Rough figures, taken from calculations and perturbed at random

Task: estimate the approximate DFT-HSE06 result for the complex formed by substitutional Sr on the Hf site and substitutional Y on the Hf site (SrHf–YHf) in HfO$_2$ in Pca2$_1$ (remark: the host may rearrange around Sr_Hf–Y_Hf(+1)).
Answer: (+/0) level relative to the valence band maximum 0.72 eV